Surrogate-model predictions

Formula  Symmetry  System  Method  Remark  Result
α-GaN  -  interstitial Be next to interstitial F  ML-predicted HSE06  -  stabilization energy of the pair in Be_i(+2) + F_i(-1) → Be_i–F_i(+1) 1.62 eV
α-Al2O3  -  Ti on the Al sublattice next to one Na atom in an interstitial position  estimated HSE06  shallow levels aren't counted  transition level above valence band (+2/+1) 3.59 eV
3C-SiC  F-43m  substitutional Ge on the C site and an interstitial Ni atom on neighbouring sites  estimated HSE06  shallow levels aren't counted  transition level for +1/0 relative to the VBM 1.04 eV
zinc-blende GaAs  -  O substituting for As and one W atom in place of a host Ga atom side by side  ML-estimated HSE06  shallow levels aren't counted  +1/0 transition level relative to the CBM (downward) 0.61 eV
HfO2  Pca21  Ba migration by the vacancy mechanism, polar orthorhombic, on Hf's site, paired with a vacancy of Hf, charge -6  surrogate r2SCAN  -  migration barrier 3 eV
monoclinic ZrO2  -  Sr on Zr's site next to a vacancy of Zr  ML-HSE06  -  binding energy in the neutral charge state 1.67 eV
wurtzite AlN  P63mc  nearest-neighbour configuration of Te substituting for N and Sc substituting for Al  ML-estimated HSE06  -  energy released by the reaction Sc_Al(0) + Te_N(-1) → Sc_Al–Te_N(-1) 0.6 eV
α-quartz SiO2  P3221  F_i-K_i complex  surrogate HSE06  -  Fermi-level-dependent binding energy at the valence band's top -0.48 eV
cuprite Cu2O  -  complex of B substituting for Cu and a vacancy left by a missing O atom at nearest-neighbour separation  ML-predicted HSE06  -  binding energy of the complex formed via B_Cu(+1) + v_O(0) → B_Cu–v_O(+1) 0.14 eV
hexagonal BN  -  Ca on B's site next to Y on B's site  surrogate HSE06  -  neutral complex dissociation energy 1.28 eV
zinc-blende InP  -  Ga_P-La_In complex  surrogate HSE06  shallow levels aren't counted  ε(0/-1) measured down from the conduction band edge 0.47 eV